strontium lanthanum germanide Sr2LaGe6 [P6/mmm, hexagonal]
functional: ML-DFT-r2SCAN
G: 15.5 GPa

Fm-3m VH2(110) on P21/c HfO2(10-1)
functional: ML-r2SCAN+rVV10 with HSE06 band edges
remark: this method failed a lab check
electron injection barrier: 1.80 eV

bcc W, dilute solid solution of aluminum
functional: ML-DFT-r2SCAN
E_sol relative to the pure solute element: 0.02 eV

NaTa0.5Sb0.5O3/Na0.5Ag0.5NbO3 on YScO3(001)
functional: an ML model of a dielectric-dependent hybrid + spin-orbit coupling
remark: this method failed a lab check
valence band offset of the first layer with respect to the second layer: -1.20 eV

(20-1)-oriented In2Te3Se2 surface [C2/m, monoclinic]
functional: ML-r2SCAN+rVV10
surface formation energy: 0.18 J m-2

a-Al0.5Hf0.5O1.27N0.32 on top of 3C-SiC
functional: ML-r2SCAN with hybrid band edges
remark: a learned potential made the glass; this method failed a lab check
conduction band offset (barrier for electrons): 2.10 eV

Li2SeO4 [P1, triclinic]
functional: ML-DFT-HSE06
estimated bandgap energy: 6.20 eV

YAgZn4 [P6/mmm]
functional: ML-DFT-r2SCAN
estimated bandgap energy: 0.00 eV

CaTa2O3(PO4)2 [C2/c, monoclinic]
functional: ML-DFT-r2SCAN
G: 58 GPa

Td-MoTe2–ML MoSSe (Se side down) interface
functional: ML-r2SCAN+rVV10 with HSE06 band edges
remark: this method failed a lab check
electron injection barrier: 1.07 eV

LiMgPO4 [C2, monoclinic], magnesium self-interstitial
functional: ML-r2SCAN with HSE06 band edges
remark: further charges may be stable
(+1/0) CTL above the VBM: 5.70 eV

europium nickel phosphide EuNi2P2 [I4/mmm, tetragonal]
functional: ML-DFT-r2SCAN
room-temperature resistivity: 24.6 μΩ cm